Estimates from a network trained on simulations for known or invented materials (not calculations).

- tetragonal Rb2SrGeS4 [I-42m]: ML-r2SCAN effective mass of a hole (m*_h) 2.06 mₑ
- monoclinic C10H16Cl3B5Os [C2/c]: ML-r²SCAN+rVV10 effective mass of a hole (m*_h) 17.5 mₑ
- triclinic C12H32MnF2N4O4 [P-1]: ML-r²SCAN+rVV10 effective mass of a hole (m*_h) 37 mₑ
- CsLuPo2 [R-3m]: ML-r²SCAN+rVV10 effective mass of a hole (m*_h) 0.43 mₑ
- monoclinic Ga3AuS5 [C2/m]: ML-r2SCAN effective mass of a hole (m*_h) 1.05 mₑ
- orthorhombic Bi2Co2NbSc [Pmn2_1], carriers: holes: ML-HSE06 with spin-orbit coupling where it matters, averaged at 300 K average hole effective mass (HSE06) 0.88 mₑ
- tetragonal YInV2O8 [I-4m2]: ML-r2SCAN effective mass of a hole (m*_h) 3.7 mₑ
- orthorhombic SrTeS3 [Pnma]: ML-r²SCAN+rVV10 effective mass of a hole (m*_h) 1.04 mₑ
- rhombohedral KGeSb [R3m]: ML-r2SCAN effective mass of a hole (m*_h) 0.33 mₑ
- hexagonal Ge2SeO [P6_3mc]: ML-r²SCAN+rVV10 effective mass of a hole (m*_h) 0.58 mₑ
- Cs3Li2Ge2HPb4Cl18 [P-1]: ML-r²SCAN+rVV10 effective mass of a hole (m*_h) 2.31 mₑ
- AsBi3(PO4)4 [Pm]: ML-r²SCAN+U effective mass of a hole (m*_h) 1.93 mₑ
- tetragonal MoAlRa2O6 [I4/mmm]: ML-r²SCAN+U effective mass of a hole (m*_h) 4.0 mₑ
- orthorhombic Mo3Fe3Mn3Li4Na6O20 [Immm]: ML-r²SCAN+U+rVV10 effective mass of a hole (m*_h) 5.4 mₑ
- Cs15Pb5Se6S4 [P21]: ML-r²SCAN+rVV10 effective mass of a hole (m*_h) 6.1 mₑ
- monoclinic C6H8O6 [P2_1]: ML-r²SCAN+rVV10 effective mass of a hole (m*_h) 6.6 mₑ
- FrK2Au3Sb2 [R-3m]: ML-r²SCAN+rVV10 effective mass of a hole (m*_h) 0.43 mₑ
- triclinic Mn12O7Br17 [P1]: ML-r²SCAN+U effective mass of a hole (m*_h) 8.1 mₑ
- orthorhombic YK2Cl5 [Cmcm]: ML-r²SCAN+rVV10 effective mass of a hole (m*_h) 3.3 mₑ
- orthorhombic V2NbRbO8 [Pnma]: ML-r2SCAN effective mass of a hole (m*_h) 7.8 mₑ
- triclinic Ag2FrRb3Sb2 [P1]: ML-r²SCAN+rVV10 effective mass of a hole (m*_h) 3.20 mₑ
- monoclinic Pt4KAsS4 [P2_1]: ML-r2SCAN effective mass of a hole (m*_h) 1.68 mₑ
- monoclinic KSeCN [P2_1/c]: ML-r²SCAN+rVV10 effective mass of a hole (m*_h) 3.17 mₑ
- triclinic O8H5ClN4 [P-1]: ML-r²SCAN+rVV10 effective mass of a hole (m*_h) 17.2 mₑ